Neural-network predictions for known or invented materials:

trigonal MgCl₂(0001) on a cubic BaSnO₃(100) substrate | ML-r2SCAN+rVV10 with HSE06 band edges | VBO (MgCl₂ relative to BaSnO₃) -2.5 eV
rhombohedral RbSmO₂(10-14) on a B1 MgO(100) substrate | ML-r2SCAN+rVV10 with HSE06 band edges (remark: 4f levels left out) | VBO (RbSmO₂ relative to MgO) 0.3 eV
3R-CuCrO₂(01-12) on a tetragonal AgYTe₂(100) substrate | ML-r2SCAN+rVV10 with HSE06 band edges | VBO (CuCrO₂ relative to AgYTe₂) -0.8 eV
tetragonal La₂O₂Te(101) on a cubic Rb₂PtCl₆(111) substrate | ML-r2SCAN+rVV10 with HSE06 band edges | VBO (La₂O₂Te relative to Rb₂PtCl₆) 2.4 eV